| Crystal | Symmetry | Case | Functional | Remark | Result |
|---|---|---|---|---|---|
| O8 Sn3 Ti1 | No. 71 | interstitial cobalt (Co$_{i}$) | an ML model of the study of a defect (r²SCAN, against HSE06's band edges) | further charges may be stable | defect formation energy (DFE) with E$_F$ at the center of the band gap, under defect-favoring growth conditions 0.1 eV |
| Mo1 Ni1 O6 Sr1 | No. 12 | phosphorus replacing oxygen (PO), in the growth regime where the defect forms most readily | ML-r²SCAN with HSE06 band edges | further charges may be stable | defect formation energy at mid-gap 6.7 eV |
| copper niobium sulfide | No. 215 | scandium replacing copper (ScCu), in the growth regime where the defect forms most readily | ML-r²SCAN with HSE06 band edges | further charges may be stable | defect formation energy at mid-gap 3.1 eV |
| SrGa2Si2O8 | C2/c | Mg on Ga's site, in the growth that favours it most | ML-r²SCAN with HSE06 band edges | further charges may be stable | defect formation energy at mid-gap 0.8 eV |
| zinc sulphide | No. 216 | interstitial nickel (Ni$_{i}$) | an ML model of the study of a defect (r²SCAN, against HSE06's band edges) | further charges may be stable | defect formation energy (DFE) with E$_F$ at the center of the band gap, under defect-favoring growth conditions 2.1 eV |
| Cd3 Mg2 Se5 | No. 119 | manganese replacing selenium (MnSe), in the growth regime where the defect forms most readily | ML-r²SCAN+rVV10 with HSE06 band edges | further charges may be stable | defect formation energy at mid-gap 1.9 eV |
| Ge2 O2 Sn5 Sr9 Te3 | No. 189 | nitrogen replacing tellurium (NTe), in the growth regime where the defect forms most readily | ML-r²SCAN+rVV10 with HSE06 band edges | further charges may be stable | defect formation energy at mid-gap 2.3 eV |
| La2 Nd1 O7 Sb1 | No. 2 | nitrogen replacing oxygen (NO) | an ML model of the study of a defect (r²SCAN, against HSE06's band edges) | further charges may be stable | defect formation energy (DFE) with E$_F$ at the center of the band gap, under defect-favoring growth conditions 2.7 eV |
| MgSiN2 | Pna21 | Mn on Si's site, in the growth that favours it most | ML-r²SCAN with HSE06 band edges | further charges may be stable | defect formation energy at mid-gap 1.9 eV |
| tellurium | No. 152 | substitutional phosphorus atom (PTe), in the growth regime where the defect forms most readily | ML-r²SCAN+rVV10 with HSE06 band edges | further charges may be stable | defect formation energy at mid-gap 0.5 eV |
| Be5 Cs1 Nb1 Se12 Si2 | No. 14 | lithium replacing beryllium (LiBe) | an ML model of the study of a defect (r²SCAN, against HSE06's band edges) | further charges may be stable | defect formation energy (DFE) with E$_F$ at the center of the band gap, under defect-favoring growth conditions 0.4 eV |
| Ag4 Ge2 Hg1 S7 | No. 9 | mercury-on-silver antisite (HgAg), in the growth regime where the defect forms most readily | ML-r²SCAN with HSE06 band edges | further charges may be stable | defect formation energy at mid-gap 0.0 eV |
| BaLa2ZnO5 | I4/mcm | N on O's site, in the growth that favours it most | ML-r²SCAN with HSE06 band edges | further charges may be stable | defect formation energy at mid-gap 2.0 eV |
| Bi2 F2 O9 Rb2 Se3 | No. 8 | strontium replacing rubidium (SrRb), in the growth regime where the defect forms most readily | ML-r²SCAN with HSE06 band edges | further charges may be stable | defect formation energy at mid-gap 0.6 eV |
| Ba3Ta2O2(PO4)4 | P-1 | F on O's site, in the growth that favours it most | ML-r²SCAN with HSE06 band edges | further charges may be stable | defect formation energy at mid-gap -0.5 eV |
| As1 S6 Sc5 | No. 1 | scandium-on-arsenic antisite (ScAs), in the growth regime where the defect forms most readily | ML-r²SCAN+rVV10 with HSE06 band edges | further charges may be stable | defect formation energy at mid-gap 0.9 eV |
| Ga2 O6 Sr3 | No. 139 | interstitial hydrogen (H$_{i}$), in the growth regime where the defect forms most readily | ML-r²SCAN with HSE06 band edges | further charges may be stable | defect formation energy at mid-gap 0.5 eV |
| La5 Nb1 O12 Th1 | No. 1 | native niobium interstitial (Nb$_{i}$), in the growth regime where the defect forms most readily | ML-r²SCAN with HSE06 band edges | further charges may be stable | defect formation energy at mid-gap -0.6 eV |
| copper indium oxide | No. 166 | gadolinium replacing copper (GdCu), in the growth regime where the defect forms most readily | ML-r²SCAN with HSE06 band edges | further charges may be stable | defect formation energy at mid-gap 3.2 eV |
| Al2 Mg1 N4 Si1 | No. 121 | interstitial lithium (Li$_{i}$), in the growth regime where the defect forms most readily | ML-r²SCAN with HSE06 band edges | further charges may be stable | defect formation energy at mid-gap 0.6 eV |
| Cl1 H2 O2 Tm1 | No. 62 | calcium replacing thulium (CaTm), in the growth regime where the defect forms most readily | ML-r²SCAN with HSE06 band edges | further charges may be stable | defect formation energy at mid-gap -0.3 eV |
| Al6In2As7P | P-43m | Mg on Al's site, in the growth that favours it most | ML-r²SCAN with HSE06 band edges | further charges may be stable | defect formation energy at mid-gap 0.3 eV |
| O4 Sn1 Ti1 | No. 65 | indium replacing titanium (InTi) | an ML model of the study of a defect (r²SCAN, against HSE06's band edges, with one trapped carrier's self-interaction removed) | further charges may be stable | defect formation energy (DFE) with E$_F$ at the center of the band gap, under defect-favoring growth conditions 0.9 eV |
| Al3 Ga1 O6 | No. 146 | interstitial hydrogen (H$_{i}$) | an ML model of the study of a defect (r²SCAN, against HSE06's band edges, with one trapped carrier's self-interaction removed) | further charges may be stable | defect formation energy (DFE) with E$_F$ at the center of the band gap, under defect-favoring growth conditions 1.6 eV |
| Cd2TeS | P3m1 | Te on S's site, in the growth that favours it most | ML-r²SCAN+rVV10 with HSE06 band edges | further charges may be stable | defect formation energy at mid-gap -0.1 eV |
| Ir4 K12 O17 | No. 25 | neodymium replacing oxygen (NdO), in the growth regime where the defect forms most readily | ML-r²SCAN with HSE06 band edges | further charges may be stable | defect formation energy at mid-gap 4.1 eV |
| AgMg2AlSe4 | I-42m | F on Se's site, in the growth that favours it most | ML-r²SCAN+rVV10 with HSE06 band edges | further charges may be stable | defect formation energy at mid-gap 2.0 eV |
| Ba(AsF6)F | P-1 | K on Ba's site, in the growth that favours it most | ML-r²SCAN with HSE06 band edges | further charges may be stable | defect formation energy at mid-gap -0.1 eV |
| Ca2NbN3 | C2/c | Ca vacancy, in the growth that favours it most | ML-r²SCAN with HSE06 band edges | further charges may be stable | defect formation energy at mid-gap 2.6 eV |
| Al5 P3 S3 | No. 113 | phosphorus-on-sulfur antisite (PS), in the growth regime where the defect forms most readily | ML-r²SCAN with HSE06 band edges | further charges may be stable | defect formation energy at mid-gap 1.0 eV |
| RbHTeOF4 | C2/c | O on Rb's site, in the growth that favours it most | ML-r²SCAN with HSE06 band edges | further charges may be stable | defect formation energy at mid-gap 1.6 eV |
| Ir6 O11 Sc2 | No. 1 | cobalt replacing iridium (CoIr) | an ML model of the study of a defect (r²SCAN+rVV10, against HSE06's band edges) | further charges may be stable | defect formation energy (DFE) with E$_F$ at the center of the band gap, under defect-favoring growth conditions -0.2 eV |